Machine-learning estimates, not calculations

monoclinic hafnium dioxide [P2_1/c], Ba-B pair (Ba_Hf–B_Hf)
functional: ML-estimated HSE06
remark: shallow levels aren't counted
E(-1/-3) - E_VBM: 2.29 eV

monoclinic ZrO2 [P21/c], Ga on O's site next to interstitial Cu
functional: ML-estimated HSE06
remark: shallow levels aren't counted
E(+6/+4) - E_VBM: 1.97 eV

wurtzite gallium mononitride, Li-Sn pair (Li_i–Sn_Ga)
functional: ML-HSE06
remark: shallow levels aren't counted
E_CBM - E(+2/0): 0.16 eV

β-Ga2O3 [C2/m], Cd on Ga's site next to Zn on Ga's site
functional: estimated HSE06
remark: shallow levels aren't counted
E(-1/-2) - E_VBM: 1.59 eV

c-elemental silicon, Co-Te pair (Co_i–Te_Si)
functional: estimated HSE06
remark: shallow levels aren't counted
E(+1/0) - E_VBM: 1.1 eV